Surrogate-model predictions

crystal; symmetry; system; theory; result
α-quartz SiO2; -; extra Na atom between lattice sites paired with a single Na interstitial at nearest-neighbour distance; surrogate HSE06; defect-pair binding energy for Na_i(-1) + Na_i(+1) → Na_i–Na_i(0) 2.23 eV
silicon; -; Co_i-Ni_i pair; ML-HSE06; binding energy (positive if they attract) (Fermi level at mid-gap) 0.11 eV
polar orthorhombic HfO2; -; single Na atom replacing Hf paired with O substituting for Hf at nearest-neighbour distance; ML-HSE06; neutral-state association energy 2.06 eV
β-Ga2O3; -; nearest-neighbor pair of a missing Ga atom and Sc on the Ga site; estimated HSE06; binding energy for all-neutral constituents 0 eV
wurtzite GaN; P63mc; Nb at a Ga site paired with a Ti_Ga substitution; estimated HSE06; energy lowering upon pairing, Nb_Ga(+2) + Ti_Ga(+1) → Nb_Ga–Ti_Ga(+3) -0.79 eV
InGaZnO4; P2/m; La_In substitution beside Al substituting for In, an ordered alloy; surrogate HSE06; pair binding energy for a Fermi level at the conduction band's bottom 0.15 eV
rhombohedral LaAlO3; R-3c; complex of Y at a La site and a Zn_Al substitution; ML-estimated HSE06; binding energy of the complex formed via Y_La(0) + Zn_Al(0) → Y_La–Zn_Al(0) 0.08 eV
ZrSiO4; I41/amd; N occupying one O site immediately neighbouring As on the Si sublattice; estimated HSE06; neutral complex dissociation energy 3.98 eV
SiGe, ordered as zinc blende (the real alloy is random); -; nearest-neighbor pair of tin at a germanium site and scandium in place of one germanium atom; ML-predicted HSE06; neutral binding energy 0.01 eV
4H-SiC; -; interstitial Cr atom with the C_Si substitutional defect as its nearest neighbour; surrogate HSE06; complex binding energy, C_Si(0) + Cr_i(+2) → C_Si–Cr_i(+2) 1.63 eV
germanium; -; F_Ge-Te_Ge pair; surrogate HSE06; energy gain upon F_Ge(-1) + Te_Ge(+2) + 2 e⁻ → F_Ge–Te_Ge(-1) 2.06 eV
beta-Si3N4; -; iron on the silicon site beside carbon substituting for nitrogen; surrogate HSE06; fixed-charge binding energy for C_N(+1) + Fe_Si(0) → C_N–Fe_Si(+1) 0.85 eV